Surrogate-model predictions

{"formula": "BaAgP(10-10) (P6_3/mmc) on AcOBr(001) (P4/nmm)", "xc": "ML-r2SCAN+rVV10", "work of separation [J/m²]": 0.35}
{"formula": "Fm-3m SrO(100) on Pm-3m KMgF3(100)", "xc": "ML-r2SCAN+rVV10", "work of separation [J/m²]": 0.6}
{"formula": "Cu3Sn(001) (Pmmn) on Mg3NF3(100) (Pm-3m)", "xc": "ML-r2SCAN+rVV10", "remark": "this method failed a lab check: work of separation", "work of separation [J/m²]": 0.92}
{"formula": "P63/m Nb3S4(11-20) on P-3m1 ZrSe2(0001)", "xc": "ML-r2SCAN+rVV10", "remark": "this method failed a lab check: work of separation", "work of separation [J/m²]": 0.32}
{"formula": "ZrB2(0001) (P6/mmm) on Li3Sb(100) (Fm-3m)", "xc": "ML-r2SCAN+rVV10", "remark": "this method failed a lab check: work of separation", "work of separation [J/m²]": 1.8}
{"formula": "PrCd(111) (Pm-3m) on Cu3Au(111) (Pm-3m)", "xc": "ML-r2SCAN+rVV10", "work of separation [J/m²]": 2.38}
{"formula": "Ni3S2(10-11) (R32) on Sr2Sn(001) (Pnma)", "xc": "ML-r2SCAN+rVV10", "remark": "this method failed a lab check: work of separation", "work of separation [J/m²]": 1.32}
{"formula": "SrPd2(100) (Fd-3m) on CoSi2(111) (Fm-3m)", "xc": "ML-r2SCAN+rVV10", "work of separation [J/m²]": 2.64}
{"formula": "Im-3m Ta(100) on I-42d CuInS2(110)", "xc": "ML-r2SCAN+rVV10", "remark": "this method failed a lab check: work of separation", "work of separation [J/m²]": 3}
{"formula": "P6/mmm LaCu2(10-11) on I4/mmm HfH2(112)", "xc": "ML-r2SCAN+rVV10", "work of separation [J/m²]": 1.95}
{"formula": "Pm-3m NbIr3(100) on Pm-3m Ti3InN(110)", "xc": "ML-r2SCAN+rVV10", "work of separation [J/m²]": 5.78}
{"formula": "Fm-3m Ir(111) on P6222 NbGe2(10-11)", "xc": "ML-r2SCAN+rVV10", "work of separation [J/m²]": 4.09}
{"formula": "NbIr(100) (P4/mmm) on BiFeO3(11-20) (R3c)", "xc": "ML-r2SCAN+rVV10", "remark": "this method failed a lab check: work of separation", "work of separation [J/m²]": 3.95}
{"formula": "Li(110) (Im-3m) on Mo2N(101) (I4_1/amd)", "xc": "ML-r2SCAN+rVV10", "work of separation [J/m²]": 2.56}
{"formula": "MgAl2Se4(0001) (R-3m) on YNiBi(110) (F-43m)", "xc": "ML-r2SCAN+rVV10", "work of separation [J/m²]": 0.37}
{"formula": "Ti5Al2C3(0001) (R-3m) on Zr2N2S(0001) (P6_3/mmc)", "xc": "ML-r2SCAN+rVV10", "remark": "this method failed a lab check: work of separation", "work of separation [J/m²]": 3.48}
{"formula": "Ir3Ge7(100) (Im-3m) on MgH2(100) (P4_2/mnm)", "xc": "ML-r2SCAN+rVV10", "remark": "this method failed a lab check: work of separation", "work of separation [J/m²]": 1.17}
{"formula": "ScPt(110) (Pm-3m) on HfW2(110) (Fd-3m)", "xc": "ML-r2SCAN+rVV10", "work of separation [J/m²]": 3.61}
{"formula": "FeCo(110) (Pm-3m) on Ti6Ge5(011) (Ibam)", "xc": "ML-r2SCAN+rVV10", "work of separation [J/m²]": 3.96}
{"formula": "P4/nmm CuMnAs(001) on Im-3m Li(100)", "xc": "ML-r2SCAN+rVV10", "work of separation [J/m²]": 2.06}
{"formula": "Hf(10-10) (P6_3/mmc) on Ni3Sn4(20-1) (C2/m)", "xc": "ML-r2SCAN+rVV10", "work of separation [J/m²]": 3.3}
{"formula": "TaC(100) (Fm-3m) on Mo3Te4(10-11) (R-3)", "xc": "ML-r2SCAN+rVV10", "work of separation [J/m²]": 1.07}
{"formula": "RhSi(100) (P2_13) on Hf3Al3C5(0001) (P6_3/mmc)", "xc": "ML-r2SCAN+rVV10", "work of separation [J/m²]": 2.95}
{"formula": "Be(0001) on MoB(110) (α-MoB structure)", "xc": "ML-r2SCAN+rVV10", "remark": "this method has passed no lab check, and failed one on pairs that react", "work of separation [J/m²]": 3.33}
{"formula": "TaSe3(001) (P2_1/m) on ScPt(110) (Pm-3m)", "xc": "ML-r2SCAN+rVV10", "work of separation [J/m²]": 1.6}
{"formula": "Fd-3m ZrMo2(111) on P63/mmc Er(10-10)", "xc": "ML-r2SCAN+rVV10", "work of separation [J/m²]": 3.76}
{"formula": "P63/mmc NiSb(0001) on F-43m GaAs(111)A", "xc": "ML-r2SCAN+rVV10", "remark": "this method failed a lab check: work of separation", "work of separation [J/m²]": 2.32}
{"formula": "NaH(100) (Fm-3m) on MgSe2(100) (Pa-3)", "xc": "ML-r2SCAN+rVV10", "work of separation [J/m²]": 0.36}
{"formula": "K(110) on Na2O(110) (antifluorite structure)", "xc": "ML-r2SCAN+rVV10", "remark": "this method failed a lab check: a work of adhesion's change between two substrates", "work of separation [J/m²]": 0.46}
{"formula": "Ta2C(0001) (P-3m1) on V(100) (Im-3m)", "xc": "ML-r2SCAN+rVV10", "work of separation [J/m²]": 4.76}
{"formula": "Ga(010) on LiF(110) (rock salt structure)", "xc": "ML-r2SCAN+rVV10", "remark": "this method failed a lab check: a work of adhesion's change between two substrates", "work of separation [J/m²]": 0.37}
{"formula": "Cu3Ge(001) (Pmmn) on AgAlS2(110) (I-42d)", "xc": "ML-r2SCAN+rVV10", "remark": "this method failed a lab check: work of separation", "work of separation [J/m²]": 1.19}